Surrogate-model predictions for materials that may not exist.

film of NbLaO4 on 4H-SiC by ML-r2SCAN with hybrid band edges (remark: a learned potential made the glass; this method failed a lab check) → conduction band discontinuity (NbLaO4 relative to 4H-SiC) -0.1 eV
film of Hf2O3 on Si by ML-r2SCAN with hybrid band edges (remark: a learned potential made the glass; this method failed a lab check) → conduction band discontinuity (Hf2O3 relative to Si) 1.5 eV
film of Y0.8Mg0.2O1.4 on WS2 monolayer by ML-r2SCAN with hybrid band edges (remark: a learned potential made the glass; this method failed a lab check) → conduction band discontinuity (Y0.8Mg0.2O1.4 relative to WS2) 3.1 eV
film of TiO2 on InAlAs2 by ML-r2SCAN with hybrid band edges (remark: a learned potential made the glass; this method failed a lab check) → conduction band discontinuity (TiO2 relative to InAlAs2) 0.4 eV
amorphous Ga2O3 on In2AsP by ML-r2SCAN with hybrid band edges (remark: a learned potential made the glass; this method failed a lab check) → conduction band discontinuity (Ga2O3 relative to In2AsP) 0.8 eV
film of Tb0.9Al0.1O1.09N0.27 on GaN by ML-r2SCAN with hybrid band edges (remark: a learned potential made the glass; this method failed a lab check; 4f levels left out) → conduction band discontinuity (Tb0.9Al0.1O1.09N0.27 relative to GaN) 1.1 eV
film of BN0.6O0.6 on SiGe by ML-r2SCAN with hybrid band edges (remark: a learned potential made the glass; this method failed a lab check) → conduction band discontinuity (B1O0.6N0.6 relative to SiGe) 3.5 eV
film of Y0.6Er0.4O1.5 on MoS2 monolayer by ML-r2SCAN with hybrid band edges (remark: a learned potential made the glass; this method failed a lab check; 4f levels left out) → conduction band discontinuity (Y0.6Er0.4O1.5 relative to MoS2) 3.4 eV
film of Ta0.9V0.1O2.5 on Si by ML-r2SCAN with hybrid band edges (remark: a learned potential made the glass; this method failed a lab check) → conduction band discontinuity (Ta0.9V0.1O2.5 relative to Si) 0.5 eV
film of Si0.7Al0.3O1.59N0.18 on AlGaAs2 by ML-r2SCAN with hybrid band edges (remark: a learned potential made the glass; this method failed a lab check) → conduction band discontinuity (Si0.7Al0.3O1.59N0.18 relative to AlGaAs2) 2.5 eV
film of Sc0.9Hf0.1O0.94N0.4 on 4H-SiC by ML-r2SCAN with hybrid band edges (remark: a learned potential made the glass; this method failed a lab check) → conduction band discontinuity (Sc0.9Hf0.1O0.94N0.4 relative to 4H-SiC) 0.0 eV
film of Si0.6In0.4O0.72N0.72 on GaN by ML-r2SCAN with hybrid band edges (remark: a learned potential made the glass; this method failed a lab check) → conduction band discontinuity (Si0.6In0.4O0.72N0.72 relative to GaN) 0.2 eV